Machine-learning estimates, not calculations

estimated HSE06 predicts that mobile interstitial Cr [+1] in tetragonal ZrO2 has a migration barrier of 1.66 eV. ML-estimated HSE06 predicts that Li in place of one In atom next to an extra, interstitial O atom in bixbyite In2O3 has a binding energy (positive if they attract) (Li_In(-1) + O_i(+1) → Li_In–O_i(0)) of 2.43 eV. ML-predicted HSE06 predicts that an O_i interstitial beside a N atom at an interstitial site in zinc-blende SiGe (an ordered alloy) has an energy lowering upon pairing, N_i(-1) + O_i(0) → N_i–O_i(-1) of 0.8 eV. surrogate HSE06 predicts that a complex of N on the O site and a Na atom at an interstitial site in β-Ga2O3 has a complex binding energy with E_F at mid-gap of 0.15 eV. ML-HSE06 gives Cu on Al's site next to Li on La's site in rhombohedral LaAlO3 (R-3c) (remark: shallow levels aren't counted) a thermodynamic charge transition level (+1/0) from the valence band of 0.38 eV. ML-HSE06 gives interstitial In atoms carrying total charge +1 in monoclinic HfO2 a migration barrier of 2.25 eV. ML-predicted HSE06 predicts that the 1NN complex of one Sb atom in place of a host Ge atom with C substituting for Ge in α-Ge has an energy lowering upon pairing, C_Ge(0) + Sb_Ge(+1) + 2 e⁻ → C_Ge–Sb_Ge(-1) of 0.13 eV. ML-estimated HSE06 gives a complex of a V_Si vacancy and a Na atom at an interstitial site in silicon a neutral binding energy of 1.45 eV. ML-HSE06 gives Na on the Sn sublattice adjacent to an interstitial H atom in rutile SnO2 (remark: shallow levels aren't counted) a ε(-1/-2) referenced to the valence band edge of 1.3 eV. ML-predicted HSE06 predicts that the 1NN complex of interstitial Na with the C interstitial in θ-Al2O3 has a binding energy (positive if they attract) (between neutral defects) of 2.81 eV. estimated HSE06 gives the C_Ga-O_i complex in zinc-blende GaSb a binding energy (attraction positive) for C_Ga(+1) + O_i(0) → C_Ga–O_i(+1) of 0.52 eV. surrogate HSE06 gives an interstitial K atom and the Zn-on-Si substitution on neighbouring sites in 4H-SiC (remark: shallow levels aren't counted) a +1/0 thermodynamic level (from VBM) of 0.03 eV. ML-predicted HSE06 predicts that P at a site normally held by O directly beside the Al_Ge substitutional defect in quartz-type GeO2 has a Fermi-level-dependent binding energy at the conduction band's bottom of -1.01 eV. surrogate HSE06 predicts that the nearest-neighbour configuration of As at a site normally held by O and the Na_Si substitutional defect in alpha-quartz SiO2 (P3221) has a fixed-charge binding energy (q = 0) of 6.72 eV. ML-estimated HSE06 gives P substituting for Si paired with substitutional Zr on the Si sublattice in beta-Si3N4 a charge-conserving binding energy for P_Si(-1) + Zr_Si(-2) → P_Si–Zr_Si(-3) of 0.91 eV. ML-estimated HSE06 predicts that S on C's site next to interstitial K in C (Fd-3m) has a binding energy of the pair in charge state +2 of -0.78 eV. ML-estimated r2SCAN gives Pd(i) in charge state +3 in Y2O3 (Ia-3) (bixbyite) a rate-limiting migration barrier of 1.63 eV. ML-HSE06 gives K on the In sublattice with Ge substituting for Ga as its nearest neighbour in InGaZnO4 (P2/m) (an ordered alloy) (remark: shallow levels aren't counted) a transition level for 0/-1 relative to the VBM of 0.76 eV. estimated r2SCAN gives interstitial tantalum diffusion in GaN (P63mc) (wurtzite, charge +1) a kinetic barrier to long-range diffusion of 1.42 eV. ML-r2SCAN gives interstitial Sb in the -1 charge state in wurtzite BeO a migration barrier of 1.59 eV. surrogate HSE06 predicts that Zn replacing a B atom next to interstitial H in cubic BN has a binding energy of the 0 complex of 1.89 eV. ML-estimated r2SCAN gives the interstitial As atom in the +1 charge state in GaP (F-43m) (zinc-blende) a migration enthalpy of 0.6 eV. ML-r2SCAN predicts that the Ca_Au–V_Au complex in fcc Au has a kinetic barrier to long-range diffusion of 1.11 eV. ML-HSE06 gives a Li atom at an interstitial site beside an As vacancy in zinc-blende AlAs a pair binding energy for a Fermi level at mid-gap of 0.48 eV. ML-estimated HSE06 predicts that Mg in place of one Zr atom paired with Si substituting for Hf in HfZrO4 (Pc) (an ordered alloy) has a binding energy (positive if they attract) (Fermi level at the conduction band's bottom) of -0.22 eV. surrogate HSE06 predicts that a Hf vacancy beside substitutional Ge on the Hf sublattice in hafnon, HfSiO4 has a fixed-charge binding energy (q = -4) of 0.39 eV. ML-predicted HSE06 predicts that interstitial C and an empty Ti lattice site side by side in anatase TiO2 (I41/amd) (remark: shallow levels aren't counted) has a ε(0/-2) above the valence band maximum of 3.55 eV. ML-HSE06 predicts that F on the As sublattice as a nearest neighbour of a vacancy on the As sublattice in c-BAs has a binding energy when E_F lies at the valence band's top of 0.09 eV. surrogate HSE06 predicts that P at a Sc site next to Sn on the Sc site in bixbyite Sc2O3 has a binding energy for P_Sc(0) + Sn_Sc(+1) → P_Sc–Sn_Sc(+1) of 0.41 eV. surrogate HSE06 gives the Mg_Zn-V_Zn complex in zinc-blende ZnTe a binding energy (positive if they attract) (Mg_Zn(0) + v_Zn(-2) → Mg_Zn–v_Zn(-2)) of 0.09 eV. ML-predicted HSE06 predicts that an interstitial F atom and one Al atom in place of a host In atom side by side in zinc-blende InP (F-43m) has a binding energy of the pair in charge state -1 of 0.19 eV. surrogate HSE06 gives Sr on Zn's site next to Te on O's site in zincite (ZnO) a charge-conserving binding energy for Sr_Zn(0) + Te_O(+1) → Sr_Zn–Te_O(+1) of 0.27 eV.